Estimates, from a fitted model

Table. ML-estimated formation enthalpy [eV/at.].
GaSb₂ | -0.14
CrZnH8O8 | -1.22
RuK₄S₄ | -1.10
Sr6Sn2PN3 | -0.84
EuPt | -1.02
MgBHSe3 | -0.60
Ti₂Nb | -0.03
Cmce Zn₃Rb₄F₁₀ | -2.88